# Properties predicted by machine learning for possibly hypothetical materials (not calculations)

anatase-type TiO2(101) covered by AgMg(110)
functional: ML-r2SCAN+rVV10
remark: this method failed a lab check
work of separation: 1.12 J m-2

BaCo3(PO4)3 (space group C2)
functional: ML-r2SCAN+U
remark: without LO-TO splitting
highest Γ-point phonon frequency: 1129 1/cm

tetragonal Ni2Lu7O12 (space group I-4m2, #119)
functional: ML-r2SCAN meta-GGA
estimated band gap Eg: 0.00 eV

Mo2N(101) (I4_1/amd)/As2Se3(010) (P2_1/c) contact
functional: ML-r2SCAN+rVV10 with HSE06 band edges
remark: this method failed a lab check
electron injection barrier: 1.29 eV

crystalline BiTiN2/a-ZrO2 gate stack, with 2 interfacial O atoms per nm²
functional: ML-r2SCAN meta-GGA
remark: a learned potential made the glass
unrelaxed work of adhesion: 2.92 J m-2

Ga0.25Al0.75N/In0.25Al0.5625Ga0.1875N interface, pseudomorphic on Al0.0625Ga0.9375N(0001)
functional: ML-HSE06 + spin-orbit coupling
remark: this method failed a lab check
ΔEc (In0.25Al0.5625Ga0.1875N relative to Al0.75Ga0.25N): -1.03 eV

cubic NaZn13 (space group Fm-3c, #226)
functional: ML-r2SCAN meta-GGA
plasma frequency ωp: 3.81 eV

Y7Sc24NbO48 (space group R-3)
functional: ML-r2SCAN+U and PBEsol+U
static dielectric constant: 18.6

triclinic SnGeSiS6 (space group P1, #1), (1-21) surface
functional: ML-r2SCAN+rVV10
surface formation energy: 0.50 J m-2

cubic CaTe (calcium telluride) (space group Fm-3m, #225)
functional: ML-r2SCAN meta-GGA
isotopically pure average lattice thermal conductivity at room temperature (r2SCAN, BTE): 11.9 W/(m K)

LiBr(100) (Fm-3m) on top of CaO2(001) (I4/mmm)
functional: ML-r2SCAN+rVV10 with HSE06 band edges
ΔEv (LiBr relative to CaO2): -0.13 eV

triclinic C14H17N5 (space group P-1, #2)
functional: ML-r2SCAN+rVV10
mh*: 8.7 mₑ